Estimated by a model fitted to DFT

[surrogate r²SCAN+rVV10] Pm-3m HfRu(100) on R-3m Ti8C5(01-15): work of separation W_sep = 4.89 J/m^2